ML-r2SCAN with HSE06 band edges gives Nb5Sb4 on SiGe(110) (remark: this method failed a lab check) an electron barrier of 0.66 eV.
ML-DFT-r2SCAN predicts that a single platinum impurity atom in fcc As has a heat of solution from its element of -0.67 eV.
ML-r2SCAN+rVV10 predicts that amorphous Ti55Hf29P16 oxide (remark: a learned potential made the glass) has a formation energy of -3.27 eV/atom.
ML-DD-RSH-CAM predicts that O-site N (N_O) in niobium oxide (Nb2O5) in C2/c, #15 (remark: further charges may be stable) has a transition level above valence band (+1/0) of 2.28 eV.
ML-HSE06+SOC predicts that a Si1−xGex (x = 0.5)/Si1−xGex (x = 0.1875) heterostructure, pseudomorphic on Ge(110) (remark: this method failed a lab check) has a hole barrier from the first layer into the second of 0.16 eV.
ML-r2SCAN+rVV10 predicts that titanium thallium sulfide (Ti5Tl2S2) in P4/mmm, #123 has a bulk modulus of 96 GPa.
ML-DFT-HSE06 gives Ba2NiO12Te3 in R-3m, #166 an electronic permittivity of 3.57.
ML-HSE06+SOC predicts that a GaAs1−xSbx (x = 0.5)/AlAs1−xSbx (x = 0.625) heterostructure, pseudomorphic on AlAs0.875Sb0.125(110) (remark: this method failed a lab check) has a hole barrier from the first layer into the second of 0.28 eV.
ML-DFT-HSE06 gives the (211) surface of HfZr2GeO8 in I-42m (from the bulk band edges) an ionization energy of 8.42 eV.
ML-DFT-r2SCAN gives intermetallic MoMn2Co in Fm-3m, #225 a predicted band gap of 0.00 eV.
ML-r2SCAN with HSE06 band edges gives O-site Cr (Cr_O) in O12Sb4Si3 in I-43d, #220 (remark: further charges may be stable) a transition level above valence band (+1/0) of 2.18 eV.
ML-DFT-r2SCAN gives La9AlIn2Pd3 in Pm-3m a bulk modulus of 48.3 GPa.
ML-DFT-r2SCAN predicts that MnTi3Tl4 in P4/mmm has a shear modulus of 32.5 GPa.
ML-DFT-r2SCAN gives the (-111) surface of HfZr2TiPt4 in P1 a work function of 4.00 eV.
ML-HSE06+SOC predicts that a CdxMg1−xTe (x = 0.625)/CdxMg1−xTe (x = 0.875) heterostructure, pseudomorphic on Hg0.375Cd0.625Te(001) (remark: this method failed a lab check) has an electron barrier from the first layer into the second of -0.23 eV.
ML-DFT-r2SCAN gives a (0 0 1)-oriented surface of niobium bismuth nitride (Nb2BiN) in Cmcm, #63 a surface energy of 0.62 J/m2.